Machine-learning estimates, not calculations

surrogate r2SCAN+rVV10 predicts that the tetragonal Hf3Te2(001)/tetragonal RbAlF4(001) interface (remark: this method failed a lab check: work of separation) has a work per unit area to separate the interface into two free surfaces of 0.11 J/m2.